Surrogate-model predictions for materials that may not exist.

According to ML-r2SCAN+rVV10 with HSE06 band edges, the Cu(111)/1L MoSi2N4 contact (remark: this method failed a lab check) has a ΦBn of 0.60 eV.
At the ML-RPBE level, the (001) face of tetragonal La2ZnGa10 in I4/mmm shows an adsorption energy of atomic hydrogen at the GGA-RPBE level of -0.07 eV.
According to ML-DFT (r2SCAN), the (100) face of monoclinic Hf3NbRh in C2/m has a γ_surf of 1.96 J/m².
According to ML-DFT (r2SCAN), the (101) surface of Ag2AuZn in P4/mmm has an E_vac − EF of 4.45 eV.
At the ML-r2SCAN+rVV10 level, the (001) face of orthorhombic C4H8BrNO2 in P212121 shows a valence band maximum below the vacuum level of 6.26 eV.
At the ML-DFT (r2SCAN) level, the (010) face of monoclinic VTaMn4Co6B6 in Pm shows a γ_surf of 3.07 J/m².
According to ML-DFT (r2SCAN), tetragonal LiSmTiO4 in P4/nmm has a high-frequency dielectric constant of 4.38.
At the ML-DFT (r2SCAN) level, tetragonal NiAl5 in I4/mcm shows an incompressibility of 107 GPa.
According to ML-r2SCAN+D4, W2Sb3O11Cl2 in Amm2 has a formation energy per atom of -1.74 eV/atom.
According to ML-r2SCAN+rVV10 with HSE06 band edges, Pt(001) on TiO2(001) (brookite structure) has a ΦBn of 1.12 eV.
According to ML-DFT (r2SCAN), cubic AuInAl in F-43m has a plasma energy of 7.80 eV.
At the ML-G0W0 with spin-orbit coupling level, In2TeSe2 in I41md shows a predicted bandgap of 2.51 eV.
According to ML-DFT (r2SCAN), monoclinic FeCu2Au6 in C2/m has a plasma energy of 5.09 eV.
According to ML-r2SCAN+rVV10, triclinic Rb2Np2SnSe6 in P1 has a conduction-band effective mass of 8.4 mₑ.
According to ML-hybrid DFT (HSE06), Ag_Sr in monoclinic AgSrGaSe3 in Cm (remark: further charges may be stable) has a (1-/0) thermodynamic transition level above the valence band edge of 0.04 eV.
At the ML-DFT (r2SCAN) level, the (01-15) face of rhombohedral Cs2K5ScHgSb4 in R-3m (from the bulk band edges) shows a valence band maximum below the vacuum level of 2.73 eV.
At the ML-r2SCAN+rVV10 level, Ba2NF(01-12)/cubic InN(100) (remark: this method failed a lab check) shows an interface separation energy of 1.63 J/m².
At the ML-DFT (r2SCAN) level, the (021) face of orthorhombic GeOClF in Pna21 shows a γ_surf of 0.13 J/m².
According to ML-DFT (r2SCAN), the TiCr2–GaN(10-10) interface has an energy per unit interface area of 0.68 J/m².
According to ML-r2SCAN+rVV10, triclinic NaNbGa8Se11 in P1 has a predicted bandgap of 0.63 eV.
At the ML-r2SCAN+rVV10 level, ZrN(100)/Ge(111), coincidence cell 2 (remark: this method failed a lab check) shows an interface separation energy of 1.77 J/m².
At the ML-HSE06 + SOC level, Si0.4375Ge0.5625/Zn0.75Mg0.25Se on Ge(110) (remark: this method failed a lab check) shows a CBO (Zn0.75Mg0.25Se relative to Si0.4375Ge0.5625) of 0.13 eV.
According to ML-r2SCAN+rVV10, amorphous Zn0.78Ge0.14Si0.08O1.22 (remark: a learned potential made the glass) has a formation energy of -1.75 eV/atom.
According to ML-hybrid DFT (HSE06), triclinic C20H15N3O2 in P-1 has a high-frequency dielectric constant of 3.12.